Surrogate-model predictions

diamond-cubic germanium [Fd3̄m], carbon–vacancy defect pair (Cᵢ–V_Ge)
functional: ML-predicted HSE06 hybrid DFT
remark: shallow levels aren't counted
(-1/-2) CTL above the VBM: 0.52 eV

3C-SiC [F-43m], Br on C's site next to a vacancy of C
functional: ML-estimated HSE06 hybrid DFT
complex binding energy (Br_C⁺¹ + V_C⁰ -> (Br_C-V_C)⁺¹, positive if bound): 1.89 eV

diamond cubic Si [Fd-3m], interstitial Co next to interstitial Si
functional: surrogate HSE06 hybrid DFT
remark: shallow levels aren't counted
(0/-1) CTL above the VBM: 0.95 eV

alpha-quartz silicon dioxide [P3₂21], strontium–boron defect pair (Sr_Si–B_Si)
functional: estimated HSE06 hybrid DFT
complex binding energy (E_F = E_v + E_g/2, positive if bound): -0.04 eV

2H-molybdenum(IV) sulfide, iodine–gallium defect pair (I_S–Ga_Mo)
functional: ML-estimated HSE06 hybrid DFT
complex binding energy (neutral pair from neutral constituents, positive if bound): 2.1 eV

cubic yttrium(III) oxide [Ia3̄], hydrogen–iron defect pair (Hᵢ–Fe_Y)
functional: ML-HSE06 hybrid DFT
complex binding energy (Fe_Y⁰ + Hᵢ⁺¹ -> (Fe_Y-Hᵢ)⁺¹, positive if bound): 0.37 eV

monoclinic zirconium oxide [P2₁/c], scandium–barium defect pair (Sc_Zr–Ba_Zr)
functional: ML-predicted HSE06 hybrid DFT
complex binding energy (Ba_Zr⁰ + Sc_Zr⁻¹ -> (Ba_Zr-Sc_Zr)⁻¹, positive if bound): 0.71 eV

α-aluminium oxide, manganese–cadmium defect pair (Mn_Al–Cd_Al)
functional: ML-HSE06 hybrid DFT
complex binding energy (Cd_Al⁻¹ + Mn_Al⁻¹ -> (Cd_Al-Mn_Al)⁻², positive if bound): -0.42 eV

tetragonal strontium titanium oxide, nitrogen–boron defect pair (N_O–B_Sr)
functional: surrogate HSE06 hybrid DFT
complex binding energy (B_Sr⁺¹ + N_O⁺⁴ -> (B_Sr-N_O)⁺⁵, positive if bound): 1.43 eV

ZnS [F-43m], Sn migration by the interstitial mechanism, zinc-blende, charge 0
functional: surrogate HSE06 hybrid DFT
migration barrier: 0.77 eV

InGaZnO4 [P2/m], Nb on Ga's site next to a vacancy of O, an ordered alloy
functional: ML-HSE06 hybrid DFT
complex binding energy (n-type limit, E_F = E_c, positive if bound): -0.06 eV

diamond-cubic carbon, oxygen–vacancy pair moving on the carbon sublattice, +2 charge state
functional: estimated r2SCAN meta-GGA
migration barrier: 6.75 eV